Properties predicted by machine learning for known or invented materials

Calculations on Zn in dilute solid solution in Sn (elemental tin) [I4̄3m, #217] with ML-r²SCAN yield an enthalpy of dissolution of the solute from its elemental form of 0.45 eV. Calculations on V₂ZrO₅ [Cmcm, #63] with ML-HSE yield a predicted electronic band gap of 2.84 eV. With ML-r2SCAN+rVV10, we obtain for KGeF₃ [P2₁/m, #11] an effective mass of holes of 2.85 m_e. With ML-r2SCAN+rVV10, we obtain for La₄Si₄O₁₃ [P2₁, #4] a bulk modulus K of 100 GPa. Calculations on P63/mmc Hf(10-10) on R-3 CaSnF6(01-12) with ML-r2SCAN+rVV10 with HSE06 band edges (remark: this method failed a lab check) yield an n-type SBH of 0.65 eV. Calculations on La3Cu2GdO8 [C2/m] with ML-HSE yield a predicted electronic band gap of 2.58 eV. With ML-r2SCAN+rVV10 with HSE06 band edges, we obtain for cubic GaN(110)/cubic SrZrO₃(100) a valence band discontinuity ΔEv (positive if higher in the film) of 0.98 eV. With an ML model of a dielectric-dependent hybrid with spin–orbit coupling, we obtain for the BaSnₓTi₁₋ₓO₃ (x = 0.25)–AgTaO₃ heterointerface on a (001) SrHfO₃ substrate (remark: this method failed a lab check) a conduction band discontinuity ΔEc (positive if higher in the second layer) of 0.31 eV. With ML-r2SCAN+rVV10, we obtain for WSe₂(0001) grown on Li₂Se(110) (remark: this method failed a lab check) a work of separation W_sep of 0.24 J/m². Calculations on TaMo₃O₁₄N [R3̄m, #166] with ML-r2SCAN+U yield a predicted electronic band gap of 2.06 eV. With ML-r2SCAN with HSE06's shift, we obtain for melt-quenched amorphous 86.4HfO₂–13.6B₂O₃ (mol%) (remark: a learned potential made the glass; this method failed a lab check) a predicted Tauc gap of 5.61 eV. With ML-r2SCAN+rVV10, we obtain for melt-quenched amorphous 78.4ZrO₂–13.6La₂O₃–8HfO₂ (mol%) (remark: a learned potential made the glass) a density of 5.96 g/cm^3. Calculations on BeZn₂Se₃ [Cmc2₁, #36] with ML-r2SCANh yield an ε(0) of 8.6. With ML-r²SCAN, we obtain for MgZr2O5 [Cmcm] an ε(0) of 13.6. With ML-HSE06 with spin–orbit coupling, we obtain for Si0.65625Ge0.3125Sn0.03125/Si0.90625Ge0.09375 on Si0.71875Ge0.28125(001) (remark: this method failed a lab check) a valence band discontinuity ΔEv (positive if higher in the first layer) of 0.25 eV. Calculations on Al₃Si₂ [R3̄m, #166] with ML-r²SCAN yield an enthalpy of formation of 0.15 eV/atom. With ML-r²SCAN, we obtain for P in dilute solid solution in Mo (molybdenum) an enthalpy of dissolution of the solute from its elemental form of -0.04 eV. With ML-r2SCAN+rVV10, we obtain for the (120) surface of Zn5SSe4 [I-4] a surface energy of 0.60 J/m². Calculations on PaFrAs₂ [R3̄m, #166] with ML-r2SCAN+rVV10 yield a me* of 6.8 m_e. Calculations on CdNb₂O₆ (cadmium metaniobate) [R3̄m, #166] with ML-r²SCAN yield a bulk modulus K of 151 GPa. Calculations on melt-quenched amorphous 74.2ZrO₂–25.8La₂O₃ (mol%) with ML-r2SCAN+rVV10 (remark: a learned potential made the glass) yield a formation energy per atom of -3.72 eV/atom. With ML-r2SCAN+U, we obtain for Rb3KFe2O8 [P-3m1] a bulk modulus K of 30.7 GPa. With ML-r²SCAN, we obtain for Y2SiGe2Se2O7 [P21/c] a high-frequency dielectric constant of 4.26. With ML-r²SCAN, we obtain for a (310) slab of Y₁₀Ac₃BN₉ [Pm3̄m, #221] a work function φ of 2.37 eV. Calculations on PdSb₃ [Im3̄, #204] with ML-r2SCAN+rVV10, from the Fermi surface yield a direction-averaged plasma frequency of 3.63 eV. Calculations on Ti₇Zn₉O₂₄ [Fmm2, #42] with ML-r2SCAN+U yield a me* of 4.9 m_e. Calculations on melt-quenched amorphous 61.1HfO₂–35.2SiO₂–3.6Al₂O₃ (mol%) with ML-r2SCAN+rVV10 (remark: a learned potential made the glass) yield a density of 6.51 g/cm^3. With ML-r2SCAN with HSE06 band edges, we obtain for TiGa3 on InAs(001) (remark: this method failed a lab check) an n-type SBH of -0.41 eV. With ML-r²SCAN, we obtain for Sr₈Mg₂₆B₃Pt₁₂Au [Fd3̄m, #227] an intrinsic resistivity at 300 K of 62 μΩ·cm. Calculations on Y6Co3Ir10Pt2Rh4 [Immm] with ML-r²SCAN yield a modulus of rigidity of 81 GPa. With ML-r²SCAN, we obtain for a (011̄2) slab of HfTeS [P3̄m1, #164] a surface energy of 0.35 J/m². Calculations on La₆Al₅NiGe₅Rh [P6̄2m, #189] with ML-r²SCAN yield a predicted electronic band gap of 0.00 eV.